platinum (P6$_{3}$/mmc), isolated Al solute atom; ML-r²SCAN; solution enthalpy referenced to the pure solute element: -2.92 eV
Mn (I-43m), dilute Mo solute; ML-r²SCAN; solution enthalpy referenced to the pure solute element: -0.02 eV